This document contains no calculations or measurements, only machine-learned estimates of what each named method would give. Some random noise has been added.

Applied to Bi on Te's site next to Ca on Zn's site in ZnTe (F-43m), surrogate HSE06 gives the association energy (neutral defects, energy cost of separating the pair) as 0.0 eV.
With surrogate HSE06, the pair binding energy (neutral defects, > 0 is attractive) for a W(Zr)-Pt(i) pair in zircon (ZrSiO4) is 4.4 eV.
Here the relaxed adhesion energy (work per area to split the interface, minimized over which surface keeps the impurity) for Ir (001) on rutile-structured TiO2 (100) with B at 0.45 monolayer coverage where the two meet (remark: not checked against measurements) is given by surrogate r2SCAN as 0.6 J/m².
Result for Sb on O's site next to interstitial Sc in wurtzite ZnO (P63mc), surrogate HSE06 level, complex binding energy (energy cost of separating the pair) for neutral defects: 2.03 eV.
[surrogate HSE06] The Eb (neutral defects, energy cost of separating the pair) for a La vacancy next to Fe replacing La (V_La–Fe_La) in rhombohedral perovskite LaAlO₃ is -0.7 eV.
For the work of separation of W (110) deposited over 3.6e14 atoms/cm² of C on NbB (010) (remark: not checked against measurements), surrogate r2SCAN yields 3.9 J/m².
Our surrogate r2SCAN estimate of the impurity-modified work of separation for the Ni (111)/N-ended Ta2N (-12-11) boundary decorated with 3.9e14 F atoms per square centimetre (remark: not checked against measurements) is 1.52 J/m².
We consider Sb at a site normally held by Si at the interface of Si (100) with an overlayer of ZrRh3 (remark: an idealized interface), for which the surrogate r2SCAN segregation energy (negative when the best interface site is more stable than a site inside the semiconductor) is about -0.99 eV.
For Se on N's site next to Si on N's site in h-BN (P63/mmc), the Eb for neutral defects (energy cost of separating the pair) at the surrogate HSE06 level of theory is about 4.4 eV.
